Estimates, from a fitted model

Columns: ML-estimated ε_0; ML-estimated Debye characteristic temperature [K]; ML-estimated band gap E_g [electron volts]
Tb2Ho3Br6Cl9 | 7.4 164 5.23
Ta2Ag2CaO7 (#63) | 54 371 3.33
ErInO3 (Pnma) | 14.6 412 4.00
NiTlF3 (#221) | 9.5 325 4.44
Co2CsRbF6 | 6.3 325 4.39
rubidium aluminium molybdate (RbAlMo2O8) | 6.4 310 4.13
KH2ClO | 5.9 266 6.99
Be0.19Mg0.81O (Fm-3m) | 9.9 930 7.81
RbCa2Sb3O10 (P21/m) | 13.3 455 3.87
Eu2MnO4 | 16.4 364 2.41
Mn2Nb4Cu2O19 | 18.1 379 1.68
AsBr3O | 5.6 133 2.80
NiCeO3 | 21.0 443 2.02
SnSiO4 | 8.8 571 4.93
RhS4V | 19.6 321 0.63
Na3Zn5V7O24 | 9.7 392 2.64